Approximate values from a learned model for materials that may not exist:

When substitutional Br on the Se site (Br_Se) in Mg4P6N12Se [#217] is calculated with ML-DFT-HSE06 (remark: further charges may be stable), the (+/0) donor level above the valence band is 4.37 eV.
We ran ML-DFT-r2SCAN on Ni3La2Ge5 [#72] and found that its Drude plasma frequency is 3.10 eV.
When a Zn5Ir7B3(110) slab [#51] is calculated with ML-DFT-r2SCAN, the work function φ is 4.85 eV.
When a neutral missing Te atom (V_Te) in Bi2SbTe3 [#164] (in the tellurium-rich limit) is calculated with ML-r²SCAN+D4, the formation enthalpy is 1.72 eV.
We ran ML-DFT-r2SCAN on amorphous Hf31Ti27Fe25Y17 oxide (remark: a learned potential made the glass) and found that its zero-frequency dielectric constant is 20.8.
When Mg4Tm2TeSe6 [#71] is calculated with ML-DFT-r2SCAN, the effective mass of holes is 0.66 mₑ.
We ran ML-r²SCAN+U+rVV10 on TlMn4Y4Rb3Cl24 [#2] and found that its electron band mass is 9.9 mₑ.
We ran ML-r²SCAN+rVV10 with HSE06 band edges on monolayer WSSe (Se side down) on In(001) (remark: this method failed a lab check) and found that its Ec − EF at the interface is 0.84 eV.